Estimated by a model fitted to DFT

We ran ML-estimated DFT-HSE06 on interstitial vanadium diffusion in ZrSiO₄ (zirconium(IV) silicate) (space group I4₁/amd, No. 141) (zircon-type, q=+3) and found that its migration barrier is 0.58 eV. When interstitial Br atoms [-1] in rutile SnO2 is calculated with surrogate r2SCAN, the energy barrier for diffusion (excluding formation) is 0.36 eV. We ran ML-estimated r2SCAN on the +3 state of Ag_int in TiO2 (space group P42/mnm) (rutile) and found that its migration barrier is 0.66 eV. We ran ML-estimated r2SCAN on Cl_Ti bound to a nearest-neighbour Ti vacancy in TiC (rock-salt) and found that its activation energy for migration is 4.81 eV. We ran estimated HSE06 on mobile interstitial Nb [+2] in Cu2O (space group Pn-3m) (cuprite) and found that its energy barrier for diffusion (excluding formation) is 0.85 eV. When interstitial Y diffusion in Al2O3 (space group R-3c) (corundum, charge +3) is calculated with ML-r2SCAN, the activation energy for migration is 3.87 eV. When Mo in interstitial configuration carrying total charge 0 in bulk 2H-WSe2 is calculated with ML-r2SCAN, the migration barrier is 1.51 eV. When the Cl_Ni-V_Ni pair in fluorite-type NiSi2 is calculated with ML-r2SCAN, the migration barrier is 2.68 eV.